ML-r2SCAN+rVV10 predicts that 1L-BiOI contacted by HfTe2 has a work of separation without relaxation of 0.21 J m⁻².
ML-r2SCAN+rVV10 gives monolayer WSi2N4 on Os(0001) a work of separation without relaxation of 0.45 J m⁻².
ML-r2SCAN+rVV10 gives 1L-HfS2 contacted by Td-WTe2 a work of separation without relaxation of 0.25 J m⁻².
ML-r2SCAN+rVV10 gives 1L-SnO contacted by Co (10-10) a work of separation without relaxation of 1.62 J m⁻².
ML-r2SCAN+rVV10 predicts that monolayer PtS2 on Ta(100) has a work of separation without relaxation of 6.50 J m⁻².
ML-r2SCAN+rVV10 predicts that 1L-MoSSe (Se side down) contacted by HfN (100) has a work of separation without relaxation of 1.19 J m⁻².
ML-r2SCAN+rVV10 gives 1L-Bi2Te3 contacted by Re (10-10) a work of separation without relaxation of 3.25 J m⁻².
ML-r2SCAN+rVV10 gives 1L-MoSSe (S side down) contacted by Y (10-10) a work of separation without relaxation of 3.02 J m⁻².
ML-r2SCAN+rVV10 predicts that 1L-BiOCl contacted by Hf (10-10) has a work of separation without relaxation of 3.15 J m⁻².
ML-r2SCAN+rVV10 gives monolayer MoSe2 on Ni(100) a work of separation without relaxation of 1.44 J m⁻².
ML-r2SCAN+rVV10 predicts that 1L-BiOBr contacted by 1T-TaSe2 has a work of separation without relaxation of 0.23 J m⁻².
ML-r2SCAN+rVV10 predicts that 1L-MoS2 contacted by Rh (100) has a work of separation without relaxation of 1.91 J m⁻².
ML-r2SCAN+rVV10 gives 1L-SnSe2 contacted by NiSi2 (111) a work of separation without relaxation of 0.91 J m⁻².
ML-r2SCAN+rVV10 gives monolayer GeS on Ni(100) a work of separation without relaxation of 3.51 J m⁻².
ML-r2SCAN+rVV10 gives 1L-HfSe2 contacted by Bi (01-12) a work of separation without relaxation of 0.34 J m⁻².
ML-r2SCAN+rVV10 gives 1L-MoSe2 contacted by Cu (100) a work of separation without relaxation of 0.99 J m⁻².
ML-r2SCAN+rVV10 predicts that 1L-MoSSe (Se side down) contacted by Cd (0001) has a work of separation without relaxation of 0.46 J m⁻².
ML-r2SCAN+rVV10 predicts that 1L-PtSe2 contacted by TiC (100) has a work of separation without relaxation of 0.65 J m⁻².
ML-r2SCAN+rVV10 gives 1L-TiS3 contacted by Sc (0001) a work of separation without relaxation of 6.59 J m⁻².
ML-r2SCAN+rVV10 predicts that 1L-WSe2 contacted by CoSi2 (110) has a work of separation without relaxation of 0.51 J m⁻².
ML-r2SCAN+rVV10 predicts that 1L-SnS2 contacted by TaN (100) has a work of separation without relaxation of 4.62 J m⁻².
ML-r2SCAN+rVV10 predicts that 1L-WS2 contacted by Bi (0001) has a work of separation without relaxation of 0.28 J m⁻².
ML-r2SCAN+rVV10 gives monolayer MoSSe (S side down) on Sn(100) a work of separation without relaxation of 0.44 J m⁻².
ML-r2SCAN+rVV10 gives monolayer α-In2Se3 (tetrahedral In down) on ZrC(100) a work of separation without relaxation of 0.42 J m⁻².